A fitted model's guesses for materials that may not exist.

[ML-DD-RSH-CAM] AgCdGaTe3 (Cm), I on Te's site (remark: further charges may be stable): charge-state transition level (0/−1) referenced to the VBM = 1.1 eV
[ML-DFT-r2SCAN] Sr2Nb5C9 (P4/mmm), neutral missing carbon atom, C-rich: formation energy E_f = 0.0 eV
[ML-DFT-HSE06] Mn13O16(TaO4)2 (I4_122): estimated band gap = 1.7 eV
[ML-DFT-HSE06] BaAc2O4 (R-3m), (0001) face, from the bulk band edges: ionization energy = 4.7 eV